| Formula | Symmetry | System | Theory | Remark | Result |
|---|---|---|---|---|---|
| trigonal Ho$_2$O$_2$Se(0001)/hexagonal WS$_2$(0001) interface | - | - | ML-r2SCAN+rVV10 | this method failed a lab check | interfacial work of separation 0.38 J m-2 |
| LiY$_2$F$_7$ | R-3m | (01-12) slab | ML-DFT-r2SCAN | - | valence band maximum below the vacuum level 9.12 eV |